Rough figures, taken from calculations and perturbed at random.

If you need the binding energy (positive if they attract) (Fermi level at mid-gap) for the (B_Si–Ni_i) defect complex in Si (elemental silicon), approximate HSE06 hybrid DFT gives about 0.44 eV.
Based on approximate PBE0, the binding energy (positive if they attract) (N_O(+1) + v_O(+2) → N_O–v_O(+3)) for the (N_O–V_O) defect complex in beta-gallium sesquioxide is estimated at -0.6 eV.
The metastable transition level above valence band (+1/0) obtained with approximate r2SCAN meta-GGA for the (Al_La–Ge_La) defect complex in A-type lanthanum sesquioxide is 2.99 eV.
[approximate r2SCAN meta-GGA] The segregation energy per defect for a Σ11(113) grain boundary in Cu with C in hole 1 and C for its roomy atom and P for its tight atom, in a 3-fold cell is about -0.40 eV.
Checked the approximate r2SCAN meta-GGA lowest energy found relative to the nearest pair (charge +2, 4.31 Å apart) for Hf on Zr's site next to a vacancy of O in monoclinic ZrO2 (P21/c) and got 0.03 eV.
The approximate r2SCAN+rVV10 with HSE06 band edges functional places the electron barrier for ML ZrS3 on a Cu(110) electrode (remark: the sheet didn't stay whole; this method failed a lab check: a barrier's change between two contacts, against spectra) at 0.4 eV.
What does approximate HSE06 hybrid DFT give for the segregation energy (from the interior of Si) of Sb substituting for Ge or Si at the Si0.5Ge0.5/Si(110) heterointerface (areal density 1.19 × 10¹⁴ cm⁻²) (remark: the alloy is an ordered stand-in)? about 0.09 eV.
The predicted electron barrier from the first layer into the second for LaAl0.5Sc0.5O3/NaNbO3 on LaAl0.5Sc0.5O3(001) (remark: this method failed a lab check: barrier for electrons), using approximate dielectric-dependent hybrid + SOC, is about -3.01 eV.
The hole barrier from the lower sheet into the upper that approximate r2SCAN+rVV10 with HSE06 band edges assigns to a bilayer with GaGeTe on top of phosphorene (remark: this method failed a lab check: barrier for holes) is 0.23 eV.
Approximate PBE0 binding energy (positive if they attract) (Sr_Hf(-2) + Ti_Hf(0) → Sr_Hf–Ti_Hf(-2)) for the (Sr_Hf–Ti_Hf) defect complex in ordered Hf0.5Zr0.5O2 (Pc, monoclinic, alloy with ordered site occupancy): 0.35 eV.
Approximate HSE06 hybrid DFT | the (C_Ga–N_i) defect complex in GaN (gallium mononitride) | transition level below conduction band (+2/+1) | 2.19 eV
The table lists the approximate r2SCAN meta-GGA segregation energy (from the interior of Ge) for Ge on (110) Si with Pb substitution for either Ge or Si at the interface (areal density 0.8 × 10¹⁴ cm⁻²) as -0.01 eV.
For the (Si_Al–Zn_Al) defect complex in corundum (aluminum(III) oxide), approximate HSE06 hybrid DFT gives the metastable transition level below conduction band (-1/-2) as about 1.4 eV.
Note on the β-Al0.5Ga1.5O3/β-Al1.5In0.25Ga0.25O3 heterojunction, pseudomorphic on β-Ga2O3(001): electron barrier from the first layer into the second with approximate dielectric-dependent hybrid + SOC is 0.9 eV.
This section concerns Al0.5B0.5O1.09N0.27 on a GaN substrate (remark: a learned potential made the glass), whose hole barrier in approximate r2SCAN with hybrid band edges is about 0.27 eV.
